However they are worded, all statements below give machine-learned estimates of the named method's results, not calculations or measurements. Some random noise has been added.

Within ML-predicted r2SCAN, the film-substrate work of separation (including relaxation, with the impurity remaining on the surface where it is more stable) for Ni(001) on Pd-ended PdCoO2(0001) (delafossite structure) with 1.3e15 atoms/cm² of H trapped beneath the film (remark: not checked against measurements) comes to 3.20 J/m2.
Within the ML-predicted HSE06 approximation, the defect-defect binding energy for a defect pair in silicon with interstitial Pd next to the Fe interstitial (remark: all defects neutral) takes the value 1.3 eV.
Based on ML-predicted HSE06, the binding energy (drop in energy from two distant neutral defects to one neutral pair) for the first-neighbour pair formed by an interstitial Co atom and an interstitial Cu atom in SiGe is estimated at 0.5 eV.
With the ML-predicted HSE06 functional, the binding energy (cost of moving the two defects far apart, all species neutral) for the 1NN complex of an extra Ru atom between lattice sites with the H interstitial in SiC (F-43m) works out to 1.5 eV.
Here the dopant segregation energy (positive if the dopant prefers the semiconductor interior to every interface site) for a single B interstitial where Ni2Si (Co2Si type) meets Ge(110) (remark: an idealized interface) is given by ML-predicted r2SCAN as -2.85 eV.
Entry for Sn(100) on Hf-ended HfB2(0001) (aluminium diboride structure) with N impurities at 4.9e14 cm⁻² trapped beneath the film (remark: this method has passed no lab check, and failed one on pairs that react): ML-predicted r2SCAN+rVV10 relaxed work of adhesion = 1.8 J/m².
The value we adopt for the ML-predicted r2SCAN interface segregation energy (lowest-energy interface site minus semiconductor bulk site) of Te on the Si sublattice at the buried interface of amorphous Si0.7Ge0.3O2-covered Si(001) (remark: an idealized interface; a learned potential made the glass) is -1.7 eV.
ML-predicted HSE06 predicts the neutral complex binding energy for Cr occupying one N site and Mo substituting for N on neighbouring sites in Si2N2O to be 1.0 eV.
The short answer is that the ML-predicted HSE06 neutral complex binding energy for the first-neighbour pair formed by one S atom in an interstitial position and a single Cr atom replacing Si in Si (Fd-3m) is about 1.2 eV.
For C at a site normally held by Si at the junction of Ag (fcc) and Si(110) (remark: an idealized interface), the segregation energy per dopant atom expected from ML-predicted r2SCAN is about -0.4 eV.
If you need the interfacial segregation energy (energy at the preferred interface site, taking the semiconductor interior as zero) for interstitial Ru located at the Ge(110)/Gd3Si5 boundary (remark: an idealized interface), ML-predicted r2SCAN gives about -5.3 eV.
With exchange and correlation described by ML-predicted HSE06, the binding energy (energy released when two neutral defects form a neutral pair) for the first-neighbour pair formed by an interstitial Sc atom and a single P atom replacing N in GaN (P63mc) is about 0.93 eV.
Result for a pair of adjacent defects in SiGe, ordered as zinc blende (the real alloy is random) comprising Y at a site normally held by Ge and one Zr atom in place of a host Ge atom, ML-predicted HSE06 level, defect-pair binding energy (all species neutral, positive for attraction): 1.07 eV.
The short answer is that the ML-predicted r2SCAN minimum segregation energy (interface minus semiconductor interior, at the most favourable site) for one Mn atom in an interstitial position at the interface that SiGe(001) forms with MoIr (remark: an idealized interface) is about -1.9 eV.
ML-predicted HSE06 | the vanadium interstitial adjacent to Br on the Ge sublattice in germanium | binding energy (cost of moving the two defects far apart, all species neutral) | about 1.9 eV
The pair binding strength (energy by which the neutral pair lies below its separate neutral constituents) obtained with ML-predicted HSE06 for a single Cr interstitial and a single Li atom replacing Ge in adjacent positions in the Ge (Fd-3m) lattice is 2.02 eV.
